Surrogate-model predictions

{"formula": "m-HfO2", "case": "I on the O sublattice with an interstitial H atom as its nearest neighbour", "xc": "ML-estimated HSE06", "pair binding energy at total charge +6 [eV]": -0.73}